Machine-learning estimates, not calculations

BaMoO4(001) (I41/a)/ZrO2(001) (P42/nmc) was studied in surrogate r²SCAN+rVV10, where its work of separation equals 1.25 J m-2. NiSi2(110) (Fm-3m)/GeO2(100) (P42/mnm) was studied in surrogate r²SCAN+rVV10 (remark: this method failed a lab check: work of separation), where its work of separation equals 0.7 J m-2. Within surrogate r²SCAN+rVV10, HfSi(001) (Pnma)/K2Se3(110) (Cmc21) (remark: this method failed a lab check: work of separation) is found to have a work of separation of 1.2 J m-2. HfW2(111) (Fd-3m)/PrBr3(10-10) (P63/m) was studied in surrogate r²SCAN+rVV10 (remark: this method failed a lab check: work of separation), where its work of separation equals 0.98 J m-2. Within surrogate r²SCAN+rVV10, TaO2(110) (P42/mnm)/Fe3Al(100) (Fm-3m) is found to have a work of separation of 2.75 J m-2. CuS(0001) (P63/mmc)/Be(10-10) (P63/mmc) was studied in surrogate r²SCAN+rVV10, where its work of separation equals 2.04 J m-2. BaO(100) (Fm-3m)/MgH2(110) (P42/mnm) was studied in surrogate r²SCAN+rVV10, where its work of separation equals 0.64 J m-2. Within surrogate r²SCAN+rVV10, Au(100) (Fm-3m)/ZnGeAs2(100) (I-42d) (remark: this method failed a lab check: work of separation) is found to have a work of separation of 1.47 J m-2. Cu(110) (Fm-3m)/V(111) (Im-3m) was studied in surrogate r²SCAN+rVV10, where its work of separation equals 4.37 J m-2. ZnO(11-20) (P63mc)/MoSe2(0001) (P63/mmc) was studied in surrogate r²SCAN+rVV10, where its work of separation equals 0.45 J m-2. Within surrogate r²SCAN+rVV10, WN(10-12) (P-6m2)/ZnO(11-20) (P63mc) (remark: this method failed a lab check: work of separation) is found to have a work of separation of 2.75 J m-2. TaN(10-10) (P-62m)/YNi2(100) (Fd-3m) was studied in surrogate r²SCAN+rVV10, where its work of separation equals 4.4 J m-2. Within surrogate r²SCAN+rVV10, P63/m Nb3Te4(10-10) on Pm-3m K3OI(100) (remark: this method failed a lab check: work of separation) is found to have a work of separation of 1.25 J m-2. P-6m2 ZrTe(11-20) on P-6m2 TaN(10-11) was studied in surrogate r²SCAN+rVV10, where its work of separation equals 2.75 J m-2. Within surrogate r²SCAN+rVV10, ScSb(100) (Fm-3m)/CuAl(11-2) (C2/m) is found to have a work of separation of 1.45 J m-2. Fm-3m Co(110) on Pnnm FeSe2(010) was studied in surrogate r²SCAN+rVV10 (remark: this method failed a lab check: work of separation), where its work of separation equals 2.36 J m-2. TiSi2(010) (Cmcm)/Cu2CdSiTe4(110) (I-42m) was studied in surrogate r²SCAN+rVV10 (remark: this method failed a lab check: work of separation), where its work of separation equals 1.52 J m-2. Fm-3m ErSb(100) on P41212 Ti5Si4(001) was studied in surrogate r²SCAN+rVV10, where its work of separation equals 1.79 J m-2. the La(001)/Mo-ended Mo3Si(110) interface was studied in surrogate r²SCAN+rVV10 (remark: this method has passed no lab check, and failed one on pairs that react), where its work of separation equals 3.17 J m-2. Within surrogate r²SCAN+rVV10, SrAg5(11-21) (P6/mmm)/Ca2Al2O5(010) (Ima2) (remark: this method failed a lab check: work of separation) is found to have a work of separation of 1.14 J m-2. Within surrogate r²SCAN+rVV10, ZnSiAs2(110) (I-42d)/TlInSe2(110) (I4/mcm) is found to have a work of separation of 1.06 J m-2. MoO2(101) (P42/mnm)/Pd3Sn(111) (Pm-3m) was studied in surrogate r²SCAN+rVV10, where its work of separation equals 1.86 J m-2. Within surrogate r²SCAN+rVV10, Sr3SnO(110) (Pm-3m)/Mo(110) (Im-3m) is found to have a work of separation of 1.39 J m-2. Within surrogate r²SCAN+rVV10, PrMg(100) (Pm-3m)/ScB2(10-11) (P6/mmm) is found to have a work of separation of 2.22 J m-2.